Rough figures, taken from calculations and perturbed at random

formula & symmetry & case & method & remark & result \\
\hline
IGZO & #10 & F$_\text{O}$-N$_\text{O}$ complex, an ordered alloy & approximate DFT-HSE06 & - & binding energy ((F$_\text{O}$-N$_\text{O}$)$^{×}$ from F$_\text{O}^{•}$ + N$_\text{O}$′, positive if bound) 0.32 eV \\
monoclinic hafnia & - & In$_\text{Hf}$-Y$_\text{Hf}$ complex & approximate DFT-HSE06 & the host may rearrange around In_Hf–Y_Hf(0) & (0/2-) thermodynamic transition level above the valence band edge 0.97 eV \\